Ti3Co4Sb4 (P1) | ML-DFT-r2SCAN | magnitude of the hydrostatic piezoelectric coefficient dh: 0.74 pC/N
MnSiO3 (R-3) | ML-DFT-r2SCAN | phonon free energy at 50 K: 85.3 meV per atom
InNi7Sn2P4 (P-6m2) | ML-DFT-r2SCAN | maximum plasma energy ħω_p: 4.27 eV
Rb2KIrF6 (Immm) | ML-r²SCAN+U shifted to the HSE06 gap | refractive index n in the crystallographic c direction at λ = 589 nm: 1.53